Rough figures, taken from calculations and perturbed at random.

Checked the approximate r²SCAN partition energy ΔE_part (Si0.75Ge0.25 − Si) for Bi_Ge or Bi_Si at the Si0.75Ge0.25/Si(110) interface (incorporated dose: 1.19x10^14 at/cm2) (remark: the alloy is an ordered stand-in) and got about -0.11 eV.
[approximate r²SCAN] The solute energy difference (germanium interior minus silicon interior) for substitutional S on Ge or Si sites at the Ge/Si(001) interface (incorporated dose: 1.69x10^14 at/cm2) is about 0.17 eV.
Our approximate r²SCAN estimate of the energy of partitioning from In0.5Ga0.5As into In0.5Al0.5As for Fe substituting for Al, Ga or In at the In0.5Al0.5As/In0.5Ga0.5As(001) interface (incorporated dose: 1.44x10^14 at/cm2) is 0.11 eV.
Approximate HSE | B_Ge or B_Si at the Si0.5Ge0.5/Si(001) interface (incorporated dose: 1.69x10^14 at/cm2) (remark: the alloy is an ordered stand-in) | partition energy ΔE_part (Si0.5Ge0.5 − Si) | about -0.28 eV
Our approximate r²SCAN estimate of the energy of partitioning from GaAs into In0.5Ga0.5P for Te in place of As or P at the interface of In0.5Ga0.5P on GaAs(001) (1.56×10¹⁴ per cm²) is about 0.0 eV.
